Read every value below as a machine-learned estimate of what the stated method would give, not as a calculation or measurement. Some random noise has been added.

Our ML-HSE06 estimate of the pairing energy (isolated neutral defects minus neutral pair, positive if bound) for Te substituting for P directly beside an extra vanadium atom between lattice sites in zinc-blende GaP is about 0.40 eV.
Estimated association energy (energy released on pairing, with all species neutral) for a complex of the Bi_O substitutional defect and vanadium occupying one Ce site at nearest-neighbour separation in CeO2 (Fm-3m) (ML-HSE06): 5.0 eV.
Based on ML-HSE06, the binding energy (drop in energy from two distant neutral defects to one neutral pair) for a complex of N at an interstitial site and an extra Ti atom between lattice sites at nearest-neighbour separation in zinc-blende CdTe is estimated at 4.4 eV.
Result for a single Cr interstitial and interstitial Ag on neighbouring sites in zircon, ZrSiO4 (remark: all defects neutral), ML-HSE06 level, defect-pair binding energy: about -0.2 eV.
Modelling the first-neighbour pair formed by Cu on the Zr sublattice and one Ag atom in place of a host Zr atom in zircon, ZrSiO4 with ML-HSE06, one finds that the binding energy (energy released when two neutral defects form a neutral pair) is about 0.88 eV.
Within ML-HSE06, the neutral-pair binding energy for Ta at an interstitial site as a nearest neighbour of interstitial O in α-Al2O3 comes to about 5.8 eV.
The value we adopt for the ML-HSE06 neutral complex binding energy of Nb occupying one La site with the Ga_La substitutional defect as its nearest neighbour in LaAlO3 is about 1.43 eV.
Checked the ML-HSE06 neutral-pair binding energy for N occupying one P site immediately neighbouring an extra Hf atom between lattice sites in zinc-blende InP and got about 1.24 eV.
The short answer is that the ML-HSE06 defect-defect binding energy for CdTe (F-43m) with the Te vacancy sitting right next to Ba substituting for Cd (remark: all defects neutral) is 0.9 eV.
Question: For the nearest-neighbour pair of a single P atom replacing O and the Nb interstitial in SrTiO3 (I4/mcm), what is the pair stabilization energy (energy saved by combining two neutral defects into a neutral complex) in ML-HSE06? Answer: 3.9 eV.
We consider C substituting for O immediately neighbouring the Cr-on-Ti substitution in anatase TiO2, for which the ML-HSE06 binding energy (cost of moving the two defects far apart, all species neutral) is 2.0 eV.
The ML-HSE06 prediction for the binding energy (drop in energy from two distant neutral defects to one neutral pair) of HfSiO4 with Ag substituting for Si sitting right next to the S_O substitutional defect is about 1.7 eV.
ML-HSE06 puts the binding energy (cost of moving the two defects far apart, all species neutral) for P at a site normally held by O in the first coordination shell of one Ru atom in an interstitial position in GeO2 (P42/mnm) at 3.0 eV.
Evaluating the binding energy (neutral pair relative to its separate neutral parts, positive if bound) for Mn substituting for Ga next to an empty Sb lattice site in zinc-blende GaSb with ML-HSE06 gives 0.87 eV.
System: Al at an interstitial site next to a single Sb atom replacing O in quartz-type GeO2; functional: ML-HSE06; neutral binding energy (referenced to the two isolated neutral defects, positive if pairing is favoured): 2.1 eV.
